Values estimated by a neural network for real and hypothetical materials (not simulated directly).

compound  space group  system  functional  result
CHoRu2Si  Cmcm, no. 63  (112) face  an ML model of the study of adsorption in HSE06+D4 (starting from r2SCAN's structures)  E_ads(S) from HSE06+D4 -2.57 eV
Cu2S3SiTeZn  Cm, no. 8  (010) face  an ML model of the study of adsorption in HSE06 (starting from r2SCAN's structures)  hybrid-DFT (HSE06) adsorption energy for *O 0.94 eV
Al3Sn2Ti  P4/mmm, no. 123  (110) face  ML-RPBE  H adsorption energy (RPBE) -0.12 eV
CrMn2Pd  I4/mmm  (001) surface  ML-r2SCAN  DFT-r2SCAN adsorption energy of atomic fluorine -1.57 eV
B6Ni12Tb  R-3m, no. 166  (01-18) face  an ML model of the study of adsorption in HSE06 (starting from r2SCAN's structures)  adsorption energy E_ads of OH calculated with the HSE06 hybrid functional -1.37 eV
KBiS2  P63mc  (21-30) surface  ML-r2SCAN  DFT-r2SCAN adsorption energy of atomic hydrogen 0.60 eV
CrNiV5  P4/mmm, no. 123  (102) face  an ML model of the study of adsorption in HSE06+D4 (starting from r2SCAN's structures)  E_ads(H) from HSE06+D4 -1.26 eV
CaRu2SiP  P4/nmm  (112) surface  ML-RPBE  CO adsorption energy (RPBE) -2.08 eV
LaGa2Sn15O35  P-4m2  (110) surface  an ML model of the study of adsorption in HSE06 (starting from r2SCAN+rVV10's structures)  adsorption energy E_ads of CO calculated with the HSE06 hybrid functional -1.07 eV
Ag3SbSe4  Pmn2_1, no. 31  (010) face  an ML model of the study of adsorption in HSE06 (starting from r2SCAN's structures)  hybrid-DFT (HSE06) adsorption energy for *O 2.60 eV
PbTb4Te3  Pm-3m, no. 221  (100) face  ML-RPBE  N adsorption energy (RPBE) 0.03 eV
Na2Pb2Se6U  C2/m, no. 12  (001) face  an ML model of the study of adsorption in HSE06+D4 (starting from r2SCAN+rVV10's structures)  E_ads(H) from HSE06+D4 0.25 eV
TaTiW2  F-43m, no. 216  (210) face  ML-r2SCAN  DFT-r2SCAN adsorption energy of atomic hydrogen -1.06 eV
ZrThPd2P2  P-3m1  (10-10) surface  ML-RPBE  S adsorption energy (RPBE) -2.27 eV
Fe3Ir2Ru3  P2/m, no. 10  (001) face  ML-RPBE  N adsorption energy (RPBE) -0.55 eV
C2PPbS2Ta4  P-4, no. 81  (001) face  ML-BEEF-vdW, on RPBE's structures  E_ads(O) from BEEF-vdW 0.88 eV
CaCo2GeN  Cmcm, no. 63  (111) face  an ML model of the study of adsorption in HSE06 (starting from r2SCAN's structures)  hybrid-DFT (HSE06) adsorption energy for *H -0.98 eV
InLu3Pt4Sc3Tb  C222, no. 21  (010) face  ML-RPBE  C adsorption energy (RPBE) 2.40 eV
Co3IrNiPt2  Pnma, no. 62  (100) face  ML-r2SCAN  DFT-r2SCAN adsorption energy of atomic fluorine -0.39 eV
SrSnO2  Pmmn  (010) surface  an ML model of the study of adsorption in HSE06+D4 (starting from r2SCAN+rVV10's structures)  E_ads(S) from HSE06+D4 -0.08 eV
Cu13P2  P-1, no. 2  (113) face  ML-r2SCAN  DFT-r2SCAN adsorption energy of atomic hydrogen -0.39 eV
NPSe2Y4  P2/m, no. 10  (001) face  ML-r2SCAN  r2SCAN-calculated adsorption energy E_ads for CH3 -0.29 eV
Ag2Al5Br2Sr2Zn5  P4mm, no. 99  (100) face  ML-r2SCAN  r2SCAN-calculated adsorption energy E_ads for OH -1.62 eV
Au2CaGeSn  P4/nmm, no. 129  (102) face  ML-RPBE  N adsorption energy (RPBE) 0.78 eV